Surrogate-model predictions

Formula  Theory  Interfacial work of separation [J/m²]
cobalt(II,III) oxide (110)/silicon(110) junction  estimated r2SCAN+rVV10  3.31